ML estimates for possibly hypothetical materials (not calculations)

CsBa2Cd4SnAs7 [I-42d] by ML-r²SCAN => mean lattice thermal conductivity with one isotope of each element at 300 K by the Boltzmann equation in r2SCAN 0.83 W/(m K)
CdSe0.75Te0.25/Hg0.1875Cd0.8125Se heterostructure, coherently strained to (001)-oriented InP by ML-HSE06 + SOC (remark: this method failed a lab check) => hole barrier from the first layer into the second 0.28 eV
amorphous S-Ge-As (36 at.% Ge and 15 at.% As, balance S) by an ML model of a learned potential => density 3.41 g/cm³
Os in W at 850 K by ML-r²SCAN => free energy of segregation to grain boundaries -1.19 eV
Au12MnPd45Ti2 [#166] by ML-r²SCAN => plasma frequency 3.83 eV
Al2Sn2Zr(10-12) [#164] by ML-r²SCAN => surface energy 0.56 J/m2
AsS8Sc2V [#119], neutral vanadium vacancy, V-rich conditions by ML-r²SCAN => defect formation energy 5.24 eV
RbH (100)/CuCl (110) heterojunction by ML-r2SCAN+rVV10 with HSE06 band edges => valence offset (film less substrate) 0.19 eV
BiLiO10Sr2Ti3 [#1] by ML-r²SCAN => shear modulus 58 GPa
CaIr2La2 [#71] by ML-r²SCAN => plasma frequency 3.27 eV
amorphous As-Se-S-Ge (39 at.% Se, 8 at.% S and 5 at.% Ge, balance As) by ML-r2SCAN+D3 (remark: a learned potential made the glass) => formation energy -0.02 eV/atom
Hf7Li6N14O11Zr7 [#14] by ML-r²SCAN => bulk modulus 144 GPa
AlCaSr [#62] by ML-r²SCAN => energy of formation -0.14 eV/atom
α-Ga2O3 (0001)/V3Si interface by ML-r2SCAN with HSE06 band edges (remark: this method failed a lab check) => electron barrier 0.25 eV
BaCuRh [#187] by ML-r²SCAN => bulk modulus 64 GPa
BeS4Zn3 [#121], Li replacing Zn by ML-r2SCAN with HSE06 band edges (remark: further charges may be stable) => transition level above valence band (0/-1) 0.32 eV
RbK2LaCr2O8 [C2] by ML-r2SCAN+U => mean electron mass 7.6 m_e
Cl7Ga2K [#33] by ML-r2SCAN+rVV10 => hole mass 14.3 m_e
HfNb2O12Y4 [#12], native O interstitial by ML-HSE06 (remark: further charges may be stable) => transition level above valence band (+1/0) 0.31 eV
amorphous SiTaON (24.3 at.% Si, 11.4 at.% Ta, 38.6 at.% O and 25.7 at.% N) by ML-r²SCAN (remark: a learned potential made the glass) => formation energy -2.07 eV/atom
TiIr3 (100) deposited on cubic SrHfO3 (100) by ML-r2SCAN+rVV10 with HSE06 band edges (remark: this method failed a lab check) => electron barrier 1.82 eV
Fe2PdS4 [P-4m2] by ML-r2SCAN+rVV10 => predicted band gap 0.00 eV
Ba7Ga32MgO56 [#5] by ML-r2SCAN and HSE06 => static permittivity 12.1
Mo2NaO8Y [#82] by ML-r²SCAN => energy of formation -2.64 eV/atom
amorphous Mg46Zn36Hf18 oxide by ML-r2SCAN+rVV10 (remark: a learned potential made the glass) => formation energy -2.64 eV/atom
AlO4Ta [#4] by ML-HSEsol => predicted band gap 4.82 eV
Zn26GeSe27 [P3m1] by ML-HSE06 => predicted band gap 1.67 eV
Cd3N8Zn9 [#152], Zn interstitial migration, ion charge: 2, path: the easiest by ML-HSE06 on a learned potential's paths => migration barrier 0.65 eV
Ag4Ba5Mg [#123] by ML-r²SCAN => bulk modulus 22.8 GPa
ZrAs on Si(111), with segregated N by ML-r²SCAN => interface energy 0.27 J/m²
Eu4Cu14Ni2As7Ru [R-3m] by ML-r²SCAN => bulk modulus 103 GPa
TeO2 (110)/GaSb (110) heterojunction by ML-r2SCAN+rVV10 with HSE06 band edges => valence offset (film less substrate) -2.39 eV